Machine-learning estimates for real and hypothetical materials:

When a-Hf₀.₅La₀.₃₉Si₀.₁₁O₀.₅₆N₀.₈₃ is calculated with ML-r2SCAN (remark: a learned potential made the glass), the static dielectric constant is 24.2.

When Gd₇Cu₁₆TiO₃₂ (P1) (at a temperature of 300 K) is calculated with ML-r²SCAN+U, the isotopically pure lattice thermal conductivity is 7.7 W/(m K).